Estimated by a model fitted to DFT

hexagonal SrPd<sub>5</sub>(0001)/monoclinic ditellurium pentoxide (001) interface; estimated r2SCAN+rVV10 (remark: this method failed a lab check: work of separation); work of separation 1.48 J/m²
Pmmn Ag3Sn(021) on Pnma PtSi(100); estimated r2SCAN+rVV10; work of separation 1.94 J/m²
orthorhombic platinum monogermanide (001)/orthorhombic niobium monoboride (111) interface; estimated r2SCAN+rVV10; work of separation 3.09 J/m²
tetragonal titanium hydride (112)/cubic erbium antimonide (100) interface; estimated r2SCAN+rVV10; work of separation 1.48 J/m²